A fitted model's guesses for materials that may not exist

[ML-r²SCAN] Al26PdAu3 (Pmmn): transverse sound speed = 2.9 km/s